Estimates from a network trained on simulations for known or invented materials (not calculations):

Calculations on tetragonal MgBeTe$_{2}$ in No. 115 with ML-hybrid DFT (HSE06) yield a clamped-ion dielectric permittivity ε(∞) of 5.92.